Estimates for ideal, clean interfaces

According to estimated r²SCAN+rVV10, Aem2 Bi₂TeO₅(100)/I4̄ ZnIn₂Se₄(100) has a work per unit area to separate the interface into two free surfaces of 0.23 J/m2.
According to estimated r²SCAN+rVV10, Fm3̄m Pt(110)/R3c Ag₃AsS₃(112̄0) (remark: this method failed a lab check: work of separation) has a work per unit area to separate the interface into two free surfaces of 2.14 J/m2.
According to estimated r²SCAN+rVV10, C2/m Nb₆C₅(110)/Fm3̄m AcH₂(111) has a work per unit area to separate the interface into two free surfaces of 2.23 J/m2.
According to estimated r²SCAN+rVV10, R3̄m PdCoO₂(011̄5)/P6₃/mmc V₂AlC(0001) has a work per unit area to separate the interface into two free surfaces of 4.72 J/m2.
At the estimated r²SCAN+rVV10 level, RuAl(110) bonded to Pb-terminated PbTiO₃(100) (remark: this method failed a lab check: a work of adhesion's change between two substrates) shows a reversible work per unit area to separate the interface into two free surfaces of 1.23 J/m2.
According to estimated r²SCAN+rVV10, P3₂21 SiO₂(101̄0)/R3̄ La₄Ti₃O₁₂(011̄2) has a work per unit area to separate the interface into two free surfaces of 3.29 J/m2.
According to estimated r²SCAN+rVV10, P2₁3 CoSi(100)/Pm3̄m SrTiO₃(100) (remark: this method failed a lab check: work of separation) has a work per unit area to separate the interface into two free surfaces of 1.5 J/m2.
At the estimated r²SCAN+rVV10 level, Pnma Ir₂Si(100)/Pmmn Cu₃Ge(001) shows a work per unit area to separate the interface into two free surfaces of 3.43 J/m2.